Surrogate-model predictions

* zinc-blende GaSb (F-43m), O on Sb's site next to interstitial F: ML-estimated DFT-HSE06 (remark: shallow levels aren't counted) (0/−2) thermodynamic transition level above the valence band edge 0.72 eV
* MgO (Fm-3m), S on O's site next to interstitial Cl: ML-estimated DFT-HSE06 (remark: shallow levels aren't counted) (0/−1) thermodynamic transition level above the valence band edge 4.28 eV
* baddeleyite-type HfO₂, Naᵢ–Na_Hf center: estimated DFT-HSE06 (remark: shallow levels aren't counted) (+1/0) thermodynamic transition level above the valence band edge 0.58 eV
* HfSiO4 (I41/amd), La on Hf's site next to Sc on Hf's site: ML-DFT-HSE06 (remark: shallow levels aren't counted) (−1/−2) thermodynamic transition level above the valence band edge 0.99 eV
* α-Al₂O₃ (R3̄c), Re_Al–Ge_Al center: surrogate DFT-HSE06 (remark: shallow levels aren't counted) (+5/+4) thermodynamic transition level above the valence band edge 0.05 eV
* monoclinic ZrO₂ (P2₁/c), F_O–Ba_Zr center: surrogate DFT-HSE06 (remark: shallow levels aren't counted) (+2/+1) thermodynamic transition level above the valence band edge 0.51 eV
* rhombohedral AlLaO₃, Crᵢ–Re_La center: estimated DFT-HSE06 (remark: shallow levels aren't counted) (+1/0) thermodynamic transition level above the valence band edge 3.72 eV
* monoclinic Ga₂O₃, Cuᵢ–N_O center: ML-predicted DFT-HSE06 (remark: shallow levels aren't counted) (+3/+2) thermodynamic transition level above the valence band edge 0.82 eV
* alpha-quartz SiO2 (P3221), Sr on Si's site next to interstitial Na: ML-estimated DFT-HSE06 (remark: shallow levels aren't counted) (+1/0) thermodynamic transition level above the valence band edge 1.64 eV
* wurtzite AlN (P6₃mc), O_N–Fe_Al center: ML-predicted DFT-HSE06 (remark: shallow levels aren't counted) (0/−2) thermodynamic transition level above the valence band edge 5.42 eV
* ordered Hf₀.₅Zr₀.₅O₂ (Pc), W_Hf–B_Zr center, an ordered alloy: estimated DFT-HSE06 (remark: shallow levels aren't counted) (−4/−5) thermodynamic transition level above the valence band edge 5.39 eV
* 4H-silicon carbide (P63mc, #186), Li interstitial defect complexed with a Mn-for-C substitution: ML-DFT-HSE06 (remark: shallow levels aren't counted) (+3/+2) thermodynamic transition level above the valence band edge 0.06 eV
* wurtzite GaN (P6₃mc), Gaᵢ–Beᵢ center: surrogate DFT-HSE06 (remark: shallow levels aren't counted) (+5/+3) thermodynamic transition level above the valence band edge 1.27 eV
* zinc blende GaAs (F4̄3m), Asᵢ–Na_Ga center: surrogate DFT-HSE06 (remark: shallow levels aren't counted) (0/−1) thermodynamic transition level above the valence band edge 0.62 eV
* β-Si₃N₄ (P6₃/m), Va_Si–S_N center: ML-estimated DFT-HSE06 (remark: shallow levels aren't counted) (−2/−3) thermodynamic transition level above the valence band edge 2.97 eV
* cubic Sc₂O₃, Va_O–Cl_O center: ML-estimated DFT-HSE06 (remark: shallow levels aren't counted) (+3/+2) thermodynamic transition level above the valence band edge 3.46 eV
* fluorite CaF₂, Va_Ca–Ta_Ca center: ML-predicted DFT-HSE06 (remark: shallow levels aren't counted) (+3/+2) thermodynamic transition level above the valence band edge 0.58 eV
* zinc blende Si₀.₅Ge₀.₅, Coᵢ–F_Ge center, an ordered alloy: surrogate DFT-HSE06 (remark: shallow levels aren't counted) (+1/0) thermodynamic transition level above the valence band edge 0.32 eV
* zinc blende InP (F4̄3m), Va_P–As_In center: ML-predicted DFT-HSE06 (remark: shallow levels aren't counted) (+1/0) thermodynamic transition level above the valence band edge 1.11 eV
* h-BN (P63/mmc), I on N's site next to interstitial O: estimated DFT-HSE06 (remark: shallow levels aren't counted) (−1/−2) thermodynamic transition level above the valence band edge 5.37 eV
* 2H-WSe2 (P63/mmc), N on Se's site next to Si on Se's site: surrogate DFT-HSE06 (remark: shallow levels aren't counted) (+1/0) thermodynamic transition level above the valence band edge 0.02 eV
* wurtzite ZnO (P63mc), interstitial Zn next to interstitial Zn: surrogate DFT-HSE06 (remark: shallow levels aren't counted) (+4/+2) thermodynamic transition level above the valence band edge 1.99 eV
* diamond-cubic Ge (Fd3̄m), W_Ge–Sn_Ge center: ML-estimated DFT-HSE06 (remark: shallow levels aren't counted) (+1/0) thermodynamic transition level above the valence band edge 0.62 eV
* bixbyite In₂O₃, Clᵢ–C_In center: ML-DFT-HSE06 (remark: shallow levels aren't counted) (+1/0) thermodynamic transition level above the valence band edge 2.48 eV
* tetragonal TiSrO₃ (I4/mcm), Te_O–Hf_Ti center: estimated DFT-HSE06 (remark: shallow levels aren't counted) (+7/+6) thermodynamic transition level above the valence band edge 0.38 eV
* zinc blende ZnS (F4̄3m), Cᵢ–Sc_Zn center: estimated DFT-HSE06 (remark: shallow levels aren't counted) (+2/+1) thermodynamic transition level above the valence band edge 0.52 eV